Machine-learning estimates, not calculations

compound; method; remark; work of separation W_sep [J m⁻²]
Al(001)/Al-ended Ti3AlC2(0001) (312 MAX structure) interface; estimated r2SCAN+rVV10; this method has passed no lab check, and failed one on pairs that react; 2.26
Ti2O(0001) [P-3m1]/YAg(111) [Pm-3m]; estimated r2SCAN+rVV10; -; 3.01
Ti8C5(01-12) [R-3m]/Na2Te(111) [Fm-3m]; estimated r2SCAN+rVV10; this method failed a lab check: work of separation; 0.59
AuSn(0001) [P63/mmc]/W(100) [Im-3m]; estimated r2SCAN+rVV10; -; 3.58
HfMo2(111) [Fd-3m]/YZn(100) [Pm-3m]; estimated r2SCAN+rVV10; -; 3.81
Ti2O(01-11) [P-3m1]/Pt3Si(11-1) [C2/m]; estimated r2SCAN+rVV10; -; 4.03
Ru(10-10) [P63/mmc]/CuS2(110) [Pa-3]; estimated r2SCAN+rVV10; -; 3.43
MoN(11-20) [P63mc]/Ge(110) [Fd-3m]; estimated r2SCAN+rVV10; this method failed a lab check: work of separation; 2.3